* Ho2SiO4S (space group Pbcm, #57), at T = 300 K: ML-r2SCAN isotopically pure lattice thermal conductivity 3.5 W/(m K)
* ScIr on top of ZnO (000-1): ML-r2SCAN interface energy -2.10 J/m²
* SrPdPt2 (space group R-3m, #166), V_Pd^0, Pd-rich regime: ML-PBEsol formation energy 0.96 eV
* TbZn2 (space group P6/mmm, #191), pair of Zn_Tb and Tb_Zn antisite defects, charge: 0: ML-r2SCAN energy to exchange two nearby atoms 2.78 eV
* NaMgAs (001) grown on trigonal La2O3 (0001): ML-r²SCAN+rVV10 with HSE06 band edges valence offset (film less substrate) 2.55 eV
* La2O2Se (01-11) grown on Ba3W2O9 (11-23): ML-r²SCAN+rVV10 with HSE06 band edges valence offset (film less substrate) 2.42 eV
* amorphous Se-Mg (21 at.% Mg, balance Se): ML-r²SCAN+rVV10 (remark: a learned potential made the glass) Young's modulus 20.8 GPa
* Cd3Ga6Si2Ge4 (space group P4/mmm, #123): ML-r²SCAN+rVV10 predicted band gap 0.00 eV
* Mg6Ni16As7 (space group Fm-3m), (111) surface: ML-RPBE adsorption energy of CO by RPBE -1.60 eV
* Au3Zn on top of AlN (10-10): ML-r²SCAN with HSE06 band edges (remark: this method failed a lab check) electron barrier 2.94 eV
* germanium(II) oxide (space group P4/m, #83): ML-r²SCAN+rVV10 hole mass 0.92 m_e
* vanadium oxyphosphate (space group Cmcm, #63): ML-r2SCAN hole mass 2.44 m_e